zircon-type hafnium silicate (101) with a cubic tantalum nitride (100) overlayer | ML-r²SCAN+rVV10 with HSE06 band edges (remark: this method failed a lab check) | barrier height ΦBn: 2.66 eV
tetragonal tellurium dioxide (101) with a fcc gold(110) overlayer | ML-r²SCAN+rVV10 with HSE06 band edges (remark: this method failed a lab check) | barrier height ΦBn: 1.55 eV